Properties predicted by machine learning.

ML-r2SCAN+rVV10 with HSE06 band edges run on Al2SiO5 (001) (andalusite structure)/Cr (110) interface finished: electron barrier height = 3.20 eV
ML-r2SCAN run on CsLa(NH2)4 in C2/c finished: valence-band hole effective mass = 5.5 m0
ML-r2SCAN run on Sr2Pb2HoCu3O8 in P4/mmm, calculated at 300 K finished: lattice thermal conductivity without isotope scattering = 3.01 W/mK
ML-r2SCAN run on amorphous SiO2/HfO2 with an oxide layer of Zr (remark: a learned potential made the glass; this method failed a lab check; the HfO2 is largely crystalline) finished: Vth change = -0.091 V
ML-HSE06 run on amorphous As16Ge9Sb11S64 (remark: a learned potential made the glass) finished: predicted E_g excluding tail states = 2.74 eV
ML-r2SCAN+rVV10 run on Ga2O3 (01−12) (corundum structure)/Ag (111) interface (remark: this method failed a lab check) finished: ideal work of separation = 1.05 J/m^2
ML-r2SCAN with HSE06's shift run on glassy germanium-tellurium-selenium (5 at.% Ge, 41 at.% Te and 54 at.% Se) (remark: a learned potential made the glass; this method failed a lab check) finished: predicted E_g (Tauc) = 0.85 eV
ML-r2SCAN+rVV10 run on film of Pm-3m KTaO3 (100) on I-42d CaGeN2 (001) (remark: this method failed a lab check) finished: ideal work of separation = 1.25 J/m^2
ML-r2SCAN+rVV10 run on HgZn7Te8 in F-43m finished: orientation-averaged linear expansion coefficient α(300 K) = 8.1 10⁻⁶/K
ML-r2SCAN+rVV10 with HSE06 band edges run on Pnma SrRuO3 (010)/F-43m BP (100) (remark: this method failed a lab check) finished: electron barrier height = 1.28 eV
ML-r2SCAN run on glassy lanthanum-boron-phosphorus-tellurium (39 at.% La, 20 at.% B, 20 at.% P and 21 at.% Te) (remark: a learned potential made the glass) finished: mass density = 5.63 g/cm3
ML-PBEsol+SOC run on HfTaN in P4/nmm finished: intrinsic resistivity at 300 K = 23.6 micro-ohm cm
an ML model of a dielectric-dependent hybrid+SOC run on AgNbO3/CaZrO3 on LaAl0.5Y0.5O3(001) (remark: this method failed a lab check) finished: CBO (CaZrO3 relative to AgNbO3) = 2.75 eV
ML-r2SCAN+U+rVV10 run on Ba2TiOH6 in Cc finished: predicted electronic band gap = 2.38 eV
ML-r2SCAN run on ordered Ga0.5Al0.5Te in C2/c, neutral vacant Te site (Va_Te), μ_Te at the Te-rich limit finished: defect formation energy = 2.72 eV
ML-r2SCAN run on Ca3La2Ge3O12 in Ia-3d finished: modulus of rigidity = 43.2 GPa
ML-r2SCAN run on amorphous As56Ta36La8 oxynitride with 36% N (remark: a learned potential made the glass) finished: predicted band gap including tail states = 2.38 eV
ML-r2SCAN run on BaZnSe2 in I-42d finished: average electron effective mass = 0.31 m0
ML-r2SCAN run on Ti3Nb4N3O8 in Cm finished: predicted electronic band gap = 0.00 eV
ML-r2SCAN+rVV10 run on Sn3OF4 in P2_13 finished: E_f = -2.17 eV per atom
ML-r2SCAN with HSE06 band edges run on interface between VPd3 and InGaAs2 (001) (remark: this method failed a lab check) finished: electron barrier height = 0.03 eV
ML-HSE06+SOC run on MgxZn1−xO (x = 0.3125)/AlxGa1−xN (x = 0.125) heterojunction, (0001) orientation, at the in-plane lattice constant of GaN (remark: this method failed a lab check) finished: CBO (Al0.125Ga0.875N relative to Mg0.3125Zn0.6875O) = 0.07 eV
ML-r2SCAN+rVV10 run on Ba2NiP2(40-1) slab in C2/m finished: specific surface energy = 0.67 J/m^2
ML-r2SCAN run on CaFeSi2O6 in C2/c, neutral vacant O site (Va_O), μ_O at the O-rich limit finished: defect formation energy = 5.58 eV
ML-r2SCAN run on Mg4Be3Si3O12S in P-43n, calculated at 300 K finished: lattice thermal conductivity without isotope scattering = 18.3 W/mK
ML-r2SCAN run on Ca2Zn3Hg5 in Ibam, (130) surface finished: specific surface energy = 0.63 J/m^2
ML-r2SCAN run on MnTa on top of amorphous SiO2 (remark: a learned potential made the glass; this method failed a lab check) finished: effective work function (EWF) = 4.10 eV
ML-r2SCAN+rVV10 run on BaTe2F10 in C2/c finished: average electron effective mass = 1.88 m0
an ML model of a dielectric-dependent hybrid+SOC run on LaxBi1−xScO3 (x = 0.5)/LaAlO3 heterojunction, (001) orientation, at the in-plane lattice constant of NdGaO3 (remark: this method failed a lab check) finished: CBO (LaAlO3 relative to La0.5Bi0.5ScO3) = 0.83 eV
ML-HSE06 run on LaPtO3 in C2/m finished: ε_∞ = 5.84
ML-r2SCAN run on WMo2N in C222_1 finished: E_f = -0.23 eV per atom
ML-r2SCAN run on Ti5GaSn3(10-10) slab in P6_3/mcm finished: adsorption energy E_ads of S at the r2SCAN level = -3.30 eV